Estimated by a model fitted to DFT

ML-r2SCAN+rVV10 predicts that chromium(110) in contact with ceria(111) (remark: this method failed a lab check: a work of adhesion's change between two substrates) has an interfacial work of separation of 2.8 J/m². ML-r2SCAN+rVV10 predicts that nickel germanide (001) [Pnma] grown on tantalum carbide (100) [Fm$\bar{3}$m] has an interfacial work of separation of 1.9 J/m². ML-r2SCAN+rVV10 predicts that titanium nitride (100) [Fm$\bar{3}$m] grown on magnesium tantalate (100) [P4$_2$/mnm] (remark: this method failed a lab check: work of separation) has an interfacial work of separation of 1 J/m². ML-r2SCAN+rVV10 predicts that ruthenium(10$\bar{1}$0) [P6$_3$/mmc] grown on SrCaSi(001) [Pnma] (remark: this method failed a lab check: work of separation) has an interfacial work of separation of 2.9 J/m². ML-r2SCAN+rVV10 predicts that R-3m RbSmS2(0001) on I-42d CuInSe2(110) has an interfacial work of separation of 0.3 J/m². ML-r2SCAN+rVV10 predicts that Pd$_2$B(010) [Pnnm] grown on niobium diboride (0001) [P6/mmm] has an interfacial work of separation of 4.4 J/m². ML-r2SCAN+rVV10 predicts that CuPd(110) in contact with lanthanum aluminate (10$\bar{1}$0) (remark: this method failed a lab check: a work of adhesion's change between two substrates) has an interfacial work of separation of 1.2 J/m². ML-r2SCAN+rVV10 gives PtSb(10$\bar{1}$1) [P6$_3$/mmc] grown on bismuth diselenide (10$\bar{1}$) [C2/m] (remark: this method failed a lab check: work of separation) an interfacial work of separation of 1.4 J/m². ML-r2SCAN+rVV10 gives HoTl(110) [Pm$\bar{3}$m] grown on pentaniobium trisilicide (101) [I4/mcm] an interfacial work of separation of 2.8 J/m². ML-r2SCAN+rVV10 predicts that Im-3m W(110) on Cmcm LaRh(111) has an interfacial work of separation of 3.4 J/m². ML-r2SCAN+rVV10 predicts that lanthanum(001) in contact with yttrium fluoride (111) (remark: this method failed a lab check: a work of adhesion's change between two substrates) has an interfacial work of separation of 0.9 J/m². ML-r2SCAN+rVV10 gives Fm-3m Cu(100) on Fm-3m Rb2PtCl6(111) (remark: this method failed a lab check: work of separation) an interfacial work of separation of 0.8 J/m².